formula & space group & case & functional & remark & result \\
\hline
Rb6Li3DyAl2Cl18 & P-1, #2 & - & ML-r²SCAN+rVV10 & - & hole mass 8.4 m₀ \\
Zr4GeAs7 & Pm, #6 & (100) surface & ML-r²SCAN & - & work function φ 4.63 eV \\
RbBi2O4 & P-1 & (001) surface & ML-r²SCAN & - & E_vac − E_VBM 3.97 eV \\
interface between a-GaYO3 and SiGe & - & - & ML-r²SCAN with hybrid band edges & a learned potential made the glass; this method failed a lab check & conduction band offset ΔE_c (positive if lower in SiGe) 1.09 eV \\
V3Fe3Pt2 & R3m & - & ML-r²SCAN & without LO-TO splitting & top zone-centre optical mode 291 1/cm \\
Ba8Zn3CdAs4P4 & Pmmn, #59 & - & ML-r²SCAN and r²SCAN+rVV10 & - & low-frequency dielectric constant 20.3 \\
VMo3N4 & I4mm, #107 & - & ML-r²SCAN, quasi-harmonic to first order & - & average linear CTE at room temperature (r2SCAN) 5.5 ppm/K \\
Ba4OCl6 (barium oxychloride) & P6_3mc, #186 & - & ML-r²SCAN and r²SCAN+rVV10 & - & ion-clamped dielectric constant 2.98 \\